Approximate values from a learned model for materials that may not exist (not first-principles results):

crystal, symmetry, theory, FM stabilisation energy against the most favourable competing order [meV per magnetic atom]
Fe2Ti6O15, Pmm2, ML-r2SCAN+U, -114
AgMnNi4, #216, ML-r2SCAN meta-GGA, 31